Task: estimate the ML-r2SCAN+rVV10 result for amorphous Si92Ti8 oxide (remark: a learned potential made the glass).
Answer: Young's modulus 64 GPa

Q: What does ML-r2SCAN+rVV10 give for non-crystalline MgTaOxNy (Mg:Ta = 64:36, O:N = 67:33) (remark: a learned potential made the glass)?
A: The Young's modulus is 131 GPa.

Q: What does ML-r2SCAN+rVV10 give for non-crystalline Zn0.31Si0.1Te0.59 (remark: a learned potential made the glass)?
A: The Young's modulus is 27.7 GPa.

Q: What does ML-r2SCAN+rVV10 give for non-crystalline As0.37P0.27Te0.36 (remark: a learned potential made the glass)?
A: The Young's modulus is 23.8 GPa.